Estimated by a model fitted to DFT

1. zinc-blende AlAs in F-43m, Te on the As sublattice directly beside the Cl interstitial: surrogate HSE06 association energy for Te_As(+1) + Cl_i(-1) → Te_As–Cl_i(0) 0.6 eV
2. wurtzite BeO, one Ta atom in place of a host Be atom as a nearest neighbour of Fe on the Be sublattice: ML-predicted HSE06 binding energy, neutral complex from neutral partners 1.45 eV
3. alpha-Al2O3 in R-3c, S at a site normally held by O as a nearest neighbour of one Zn atom in place of a host Al atom: surrogate HSE06 binding energy (positive if they attract) (between neutral defects) 1.69 eV
4. 4H-SiC, S occupying one C site in the first coordination shell of F occupying one Si site: ML-HSE06 defect-pair binding energy for F_Si(-2) + S_C(0) → F_Si–S_C(-2) 4.83 eV
5. hexagonal GaN, Ca substituting for Ga directly beside Sc occupying one Ga site: surrogate HSE06 fixed-charge binding energy for Ca_Ga(+1) + Sc_Ga(0) → Ca_Ga–Sc_Ga(+1) 0.07 eV
6. GaSb-I, Zn_Ga-Co_i pair: surrogate HSE06 binding energy (positive if they attract) (Fermi level at the valence band's top) 0.36 eV
7. In0.5Ga0.5As, with In and Ga in alternate (001) planes (the real alloy is mostly random), nearest-neighbour pair of the Sn-on-Ga substitution and a single Ga vacancy: ML-estimated HSE06 neutral binding energy 0.93 eV
8. monoclinic HfO2, complex of Ta replacing a Hf atom and interstitial C: estimated HSE06 energy lowering upon pairing, Ta_Hf(+1) + C_i(-2) → Ta_Hf–C_i(-1) 1.18 eV
9. cubic diamond (C), nearest-neighbor pair of interstitial Be and Si replacing a C atom: surrogate HSE06 binding energy of the neutral pair 0.08 eV
10. zinc-blende ZnSe, Y on Zn's site next to interstitial Fe: surrogate HSE06 fixed-charge binding energy (q = +2) -0.27 eV
11. Hf0.5Zr0.5O2 in hafnia's polar orthorhombic form, with Hf and Zr in alternate (001) planes, La at a site normally held by Hf paired with Ta substituting for Zr at nearest-neighbour distance: ML-estimated HSE06 complex binding energy with E_F at the host's own trapped hole's level -0.06 eV
12. zinc-blende GaAs in F-43m, C_As-Ta_Ga complex: ML-estimated HSE06 complex binding energy with E_F at the valence band's top 0.65 eV
13. CaF2 in Fm-3m, nearest-neighbor pair of substitutional Na on the Ca sublattice and a Cl_F substitution: surrogate HSE06 reaction energy gain for Cl_F(0) + Na_Ca(-1) → Cl_F–Na_Ca(-1) 0.47 eV
14. β-Ga2O3, Ba replacing a Ga atom paired with an O interstitial: surrogate HSE06 fixed-charge binding energy for Ba_Ga(-1) + O_i(0) → Ba_Ga–O_i(-1) 0.6 eV
15. bixbyite In2O3 in Ia-3, P occupying one O site with the Li interstitial as its nearest neighbour: ML-estimated HSE06 complex binding energy with E_F at the conduction band's bottom 0.54 eV
16. MgO in Fm-3m, nearest-neighbour configuration of Li occupying one Mg site and one Sr atom in place of a host Mg atom: ML-estimated HSE06 binding energy, neutral complex from neutral partners 0.62 eV
17. diamond-cubic Ge, interstitial C next to interstitial Fe: ML-estimated HSE06 binding energy (positive if they attract) (between neutral defects) 1.22 eV
18. β-Si3N4, complex of one Ga atom in place of a host N atom and the Si_N substitutional defect at nearest-neighbour separation: ML-HSE06 fixed-charge binding energy for Ga_N(+1) + Si_N(+1) → Ga_N–Si_N(+2) 0.72 eV
19. silicon, nearest-neighbour pair of the Li_i defect and one P atom in place of a host Si atom: ML-estimated HSE06 fixed-charge binding energy for P_Si(+1) + Li_i(+1) → P_Si–Li_i(+2) -0.55 eV
20. zircon, ZrSiO4, complex of the Cu interstitial and Zr on the O sublattice at nearest-neighbour separation: estimated HSE06 pair binding energy at total charge +5 -0.22 eV
21. cubic BAs, substitutional Be on the B site directly beside the Ni_i defect: estimated HSE06 binding energy (attraction positive) for Be_B(-1) + Ni_i(0) → Be_B–Ni_i(-1) 0.21 eV
22. HfSiO4 in I41/amd, interstitial H next to interstitial N: ML-estimated HSE06 energy released by the reaction H_i(+1) + N_i(+2) → H_i–N_i(+3) -0.54 eV
23. α-quartz SiO2 in P3221, Sb_Si-V_Si pair: surrogate HSE06 Fermi-level-dependent binding energy at mid-gap 3.25 eV
24. zinc-blende SiGe, H-on-Si substitution and N substituting for Ge side by side, an ordered alloy: ML-HSE06 complex binding energy for total charge -2 1.35 eV
25. zinc-blende CdTe, P_Te-Li_i complex: estimated HSE06 complex binding energy for total charge 0 0.49 eV
26. zinc-blende InP, nearest-neighbour configuration of a single C interstitial and one C atom in an interstitial position: estimated HSE06 binding energy (attraction positive) for C_i(+1) + C_i(+1) → C_i–C_i(+2) 2.02 eV
27. sinoite (Si2N2O), S_N-Sb_Si pair: ML-predicted HSE06 association energy for S_N(-1) + Sb_Si(-1) → S_N–Sb_Si(-2) 1.08 eV
28. wurtzite AlN, single Li interstitial as a nearest neighbour of a single Sn atom replacing Al: surrogate HSE06 neutral-state association energy 2.38 eV
29. rutile SnO2, complex of a Ca atom occupying a Sn site and a Sr_Sn substitution: estimated HSE06 energy gain upon Ca_Sn(-2) + Sr_Sn(-2) → Ca_Sn–Sr_Sn(-4) -1.56 eV
30. bixbyite Y2O3, Se_O substitution beside Nb replacing an Y atom: ML-predicted HSE06 energy lowering upon pairing, Nb_Y(+2) + Se_O(+4) → Nb_Y–Se_O(+6) -1.32 eV
31. rhombohedral LaAlO3, S on O's site next to a vacancy of Al: ML-predicted HSE06 pair binding energy (S_O(0) + v_Al(-3) → S_O–v_Al(-3)) 0.93 eV
32. InGaZnO4 in P2/m, first-neighbour pair formed by B on the Ga sublattice and substitutional Ti on the In site, an ordered alloy: ML-estimated HSE06 complex binding energy with E_F at the conduction band's bottom 0.04 eV